Estimated by a model fitted to DFT

| Crystal | System | Functional | Remark | Result |
|---|---|---|---|---|
| ferroelectric orthorhombic hafnium dioxide | V(O)-Mn(i) | ML-predicted HSE06 | shallow levels aren't counted | (2-/3-) level relative to the valence band maximum 5.43 eV |
| zinc-blende carborundum | Se(Si)-V(C) | ML-HSE06 | shallow levels aren't counted | (2+/+) level relative to the valence band maximum 1.32 eV |
| alpha-quartz silicon dioxide | Be(Si)-Fe(i) | ML-HSE06 | shallow levels aren't counted | (+/0) level relative to the valence band maximum 2.33 eV |
| theta-aluminium oxide | Mg(Al)-P(O) | estimated HSE06 | shallow levels aren't counted | (3+/2+) level relative to the valence band maximum 1.2 eV |